# Approximate values from a learned model for known or invented materials

amorphous Si–Mg–Al–Ti–O (16.2 at.% Si, 11.9 at.% Mg, 7.3 at.% Al, 3.1 at.% Ti and 61.5 at.% O) by ML-HSE06 hybrid DFT (remark: a learned potential made the glass) → estimated band gap including tail states 4.67 eV